Approximate values from a learned model for real and hypothetical materials (not simulated directly):

We ran ML-r²SCAN+rVV10 on CdCN₂(011̄2) on top of La₂Si₂O₇(011) (remark: this method failed a lab check) and found that its work of separation is 0.9 J m⁻².
We ran ML-DFT-r2SCAN on a (112)-oriented surface of AgTiNi₆ (P4/mmm) and found that its work function φ is 4.7 eV.
When CuZnF₄ (I4̄) is calculated with ML-DFT-r2SCAN, the hole effective mass mp* is 14 m₀.
When Sr₃Fe₉Co₂O₁₈ (C2/m) is calculated with ML-HSE06, on the structure from r²SCAN+U, the ε_inf is 5.1.
When the Pt₃Sn(111)/Ta₃N₅(011) interface is calculated with ML-r²SCAN+rVV10 with HSE06 band edges, the Ec − EF at the interface is 0.4 eV.
We ran ML-r²SCAN+rVV10 on CoGa(110) on top of YCuO₂(112̄0) (remark: this method failed a lab check) and found that its work of separation is 1.2 J m⁻².
We ran ML-r²SCAN+rVV10 on the (101) surface of ZrONH (Pnma) and found that its ionization energy is 5.2 eV.
We ran ML-r²SCAN with HSE06 band edges on the point defect Ti_Ta in natrotantite (Na₂Ta₄O₁₁) (in the growth that favours it most) (remark: further charges may be stable) and found that its energy of defect formation with the Fermi level at the gap centre is 0.4 eV.
We ran ML-DFT-r2SCAN on a neutral Be vacancy in ZnBePN3 (Pna21) (Be-rich) and found that its formation energy is 6.5 eV.
We ran ML-r²SCAN+rVV10 on a (102̄)-oriented surface of RbInI₄ (P2₁/c) and found that its specific surface energy is 0.1 J m⁻².
When amorphous B51Ta46Ga3 oxide is calculated with ML-DFT-r2SCAN (remark: a learned potential made the glass), the DC dielectric constant is 10.
We ran ML-DFT-r2SCAN on ScZrTc₄ (P6₃mc) and found that its shear modulus is 35 GPa.